Task: estimate the ML-r2SCAN+U result for Ra2NiO4 (Pnma) (remark: without LO-TO splitting).
Answer: highest optical phonon frequency at Γ 701 cm-1

Task: estimate the ML-r²SCAN result for MnFe8Co7Si8 (P-31m).
Answer: estimated band gap 0.00 eV